crystal; method; remark; ideal work of separation (W_sep) [J/m2]
Ga(010)/andalusite-structured Al2SiO5(101) interface; ML-r2SCAN+rVV10; this method failed a lab check; 0.65
TiAl(101)/andalusite-structured Al2SiO5(101) interface; ML-r2SCAN+rVV10; this method failed a lab check; 1.22
Rh(111)/fluorite-structured NiSi2(111) interface; ML-r2SCAN+rVV10; this method failed a lab check; 4.33
Cd(0001)/B-terminated aluminium diboride-structured TiB2(0001) interface; ML-r2SCAN+rVV10; this method failed a lab check; 2.16
Ba(110)/wurtzite-structured BeO(11−20) interface; ML-r2SCAN+rVV10; this method failed a lab check; 0.51
Pb(111)/rock salt-structured TiN(110) interface; ML-r2SCAN+rVV10; this method failed a lab check; 1.65
Na(110)/W5Si3-structured W5Si3(101) interface; ML-r2SCAN+rVV10; this method failed a lab check; 1.49
Ga(010) on Mo2C(101) (ζ-Fe2N structure); ML-r2SCAN+rVV10; this method failed a lab check; 2.98
Ni(001) on VSi-ended V3Si(001) (A15 structure); ML-r2SCAN+rVV10; this method failed a lab check; 4.93
Pt3Sn(111)/MnP-structured IrSi(011) interface; ML-r2SCAN+rVV10; this method failed a lab check; 3.11
Na(110)/FeB-structured HfSi(210) interface; ML-r2SCAN+rVV10; this method failed a lab check; 1.09
AgMg(110)/Si-terminated caesium chloride-structured RuSi(111) interface; ML-r2SCAN+rVV10; this method failed a lab check; 2.23
Pd(001)/orthorhombic perovskite-structured NaTaO3(120) interface; ML-r2SCAN+rVV10; this method failed a lab check; 0.95
Pd(111)/C40-structured VSi2(0001) interface; ML-r2SCAN+rVV10; this method failed a lab check; 4.53
Ga(010) on MgTiO3(10−14) (ilmenite structure); ML-r2SCAN+rVV10; this method failed a lab check; 0.74
Ag(001)/spinel-structured MgGa2O4(001) interface; ML-r2SCAN+rVV10; this method failed a lab check; 0.74
Ag(001)/rock salt-structured LiCl(001) interface; ML-r2SCAN+rVV10; this method failed a lab check; 0.37
Ta(110)/Ti-terminated aluminium diboride-structured TiB2(0001) interface; ML-r2SCAN+rVV10; this method failed a lab check; 5.16
AgMg(110) on MgAl2O4(001) (spinel structure); ML-r2SCAN+rVV10; this method failed a lab check; 0.64
Tl(0001)/Sc-terminated aluminium diboride-structured ScB2(11−21) interface; ML-r2SCAN+rVV10; this method failed a lab check; 1.34
Pt(001) on Ta2C(01−12) (anti-CdI2 structure); ML-r2SCAN+rVV10; this method failed a lab check; 5.14
Re(0001) on SrF2(111) (fluorite structure); ML-r2SCAN+rVV10; this method failed a lab check; 0.55
Co(0001) on Sc-ended ScB2(11−21) (aluminium diboride structure); ML-r2SCAN+rVV10; this method failed a lab check; 2.85
Al3Sc(111) on Si-ended Mo3Si(110) (A15 structure); ML-r2SCAN+rVV10; this method failed a lab check; 2.88
TiAl(101)/ilmenite-structured ZnTiO3(0001) interface; ML-r2SCAN+rVV10; this method failed a lab check; 1.76
W(110)/scheelite-structured SrMoO4(001) interface; ML-r2SCAN+rVV10; this method failed a lab check; 1.58
Ni(111)/ruthenium diboride-structured OsB2(110) interface; ML-r2SCAN+rVV10; this method failed a lab check; 4.34
Pt(111) on B-ended VB2(0001) (aluminium diboride structure); ML-r2SCAN+rVV10; this method failed a lab check; 3.83
Na(110)/Ti-terminated 312 MAX-structured Ti3AlC2(0001) interface; ML-r2SCAN+rVV10; this method failed a lab check; 1.39
RuAl(110)/FeB-structured HfSi(111) interface; ML-r2SCAN+rVV10; this method failed a lab check; 3.79
Sb(0001)/wurtzite-structured ZnO(10−10) interface; ML-r2SCAN+rVV10; this method failed a lab check; 0.58
TiAl(101)/FeB-structured TiSi(001) interface; ML-r2SCAN+rVV10; this method failed a lab check; 3.11